Values estimated by a neural network for known or invented materials (not calculations).

cubic Cs₂PtCl₆ (110) with a cubic RuAl (100) overlayer by ML-r2SCAN+rVV10 (remark: this method failed a lab check) → work of separation 1.40 J/m²
MnTe2 (P21/m), Mn and Te on each other's sites, charge: 0 by ML-r2SCAN+rVV10 → energy to exchange two nearby atoms 2.63 eV